Estimates, from a fitted model

Columns: ML-estimated thermal conductivity [W/(m K)]; ML-estimated bulk modulus [GPa]; ML-estimated Debye temperature [kelvin]
SnCd2 (P-3m1) 37.8 44.9 160
TmCuSb (F-43m) 7.7 78 280
Cd6Te5Br2 0.69 28.2 140
TlAg9As6O14 0.54 45.3 210
Fe2.49Nb0.51O4 2.68 159 470
LiSnIr (F-43m) 16.9 123 250
Mg0.87Zn0.13O 9.2 159 830
Pb0.98Mg0.02Te3 3.01 32.0 140
LiS 2.45 31.8 400
Mn3GaAs3 3.08 52 270
Ho25P33Pd49 5.8 137 260
NiN2 31.9 208 630
K(OsSb3)4 2.43 100 250
NdBiSe2O 1.42 64 200
Ti3Ir3Sb4 6.7 150 300
Cu0.7125Tl0.0375Ag0.2InTe2 1.57 39.7 180
Cu3NbS2.85Se1.15 2.93 43.6 280
AgDySe2 0.87 56 200
Sn0.26Pb0.74S 0.65 42.9 200
Cu3NbS3.18Se0.82 2.95 44.4 280
Cs5ScAg2Cl10 0.334 18.3 150
K2NiSb2 1.31 22.2 180
Tl2Se3 0.54 22.2 130
GeO 6.4 39.6 380
Co2Ge3 11.1 144 380
Cd6Ge4SnCl6 0.78 31.7 190
ordered ZnSn0.5Ge0.5As2 5.3 67 300
Mg0.0428Cd0.6712In0.195S 3.70 56 220
Ba5Ga2Sb6 0.91 33.7 190
SrBr0.26Cl1.74 1.21 35.5 230
Li3NdAs6O18 (P2_1/c) 2.54 66 410
Al2(SeO4)3 4.86 47.8 440